Estimates from a network trained on simulations for materials that may not exist (not calculations)

Calculations on Ta4TiBe3Al2Ni12 (P4/mmm) with ML-r2SCAN yield a shear modulus of elasticity of 72 GPa.
With ML-r2SCAN, we obtain for the (100) ErAgW2O8 surface (No. 13) (remark: 4f levels left out) an ionisation energy of 5.8 eV.
With ML-r2SCAN, we obtain for a neutral vacant bromine site (Va_Br) in Ti5WBr6 (No. 12) (Br-rich growth conditions) an E_form of 3.3 eV.
Calculations on InS (No. 14) with ML-HSE06 with spin-orbit coupling where it matters, averaged at 300 K yield an average effective mass of holes with the HSE06 hybrid functional of 0.7 m₀.
With ML-r2SCAN, we obtain for amorphous Ge–Te–Se (21 at.% Ge, 44 at.% Te and 35 at.% Se) (remark: a learned potential made the glass) a zero-frequency dielectric constant of 16.
Calculations on NiWS4 (No. 13) with ML-r2SCAN yield a static dielectric constant κ of 16.
With an ML model of a learned potential, we obtain for amorphous Ga–Ge–Sb–Te–S (9 at.% Ga, 15 at.% Ge, 7 at.% Sb, 24 at.% Te and 45 at.% S) a mass density (ρ) of 4.0 g cm⁻³.
Calculations on Ba8Al4ZnSi6O27 (No. 193) with ML-PBE0 yield a formation enthalpy of -3.1 eV per atom.
Calculations on SrLiYSe3 (Cmcm) with ML-r2SCAN+rVV10 yield an electron effective mass m* of 0.5 m₀.
Calculations on Pd5GaSe (No. 123) with ML-r2SCAN yield a plasma frequency of 3.3 eV.
With ML-r2SCAN, we obtain for LaTiMnAu3 (No. 146) a plasma frequency of 2.2 eV.
With ML-r2SCAN, we obtain for Ba3RuCu2 (No. 11) a predicted band gap of 0.0 eV.